ML-r²SCAN+rVV10 shifted to the HSE06 gap gives C8H7ClFNS [Cc] a direct absorption at 589 nm of 0.0 per μm.
ML-r²SCAN+rVV10 shifted to the HSE06 gap gives NaAgI4 [P-1] a direct absorption at 589 nm of 30.3 per μm.
ML-r²SCAN+rVV10 shifted to the HSE06 gap predicts that Ba₆Ca₆Sn₄At₆Pb₃ [R-3m] has a direct absorption at 589 nm of 34.5 per μm.
ML-r²SCAN shifted to the HSE06 gap gives Ba₅Ge₂N₆ [C2/m] a direct absorption at 589 nm of 0.0 per μm.
ML-r²SCAN+rVV10 shifted to the HSE06 gap predicts that SrSn₅Te₆ [C2/m] has a direct absorption at 589 nm of 85.1 per μm.
ML-r²SCAN shifted to the HSE06 gap predicts that K₃GdV₂O₈ [P-3m1] has a direct absorption at 589 nm of 0.0 per μm.
ML-r²SCAN shifted to the HSE06 gap gives MgAu₂F₈ [P4/mcc] a direct absorption at 589 nm of 0.0 per μm.
ML-r²SCAN shifted to the HSE06 gap + spin-orbit coupling predicts that Na2Bi(CO3)(PO4) [P21/m] has a direct absorption at 589 nm of 0.0 per μm.